{"compound": "ScCu4Si2AgO10", "space_group": "I-4", "method": "ML-r2SCAN+U", "estimated band gap [eV]": 1.28}
{"compound": "Y2PdAsSn4", "space_group": "Amm2", "method": "ML-r2SCAN", "estimated band gap [eV]": 0.00}
{"compound": "SrHCl3", "space_group": "P21/c", "method": "ML-r2SCAN", "estimated band gap [eV]": 6.23}
{"compound": "Nb₁₅N₈Pd", "space_group": "Cm, monoclinic", "method": "ML-r2SCAN", "estimated band gap [eV]": 0.00}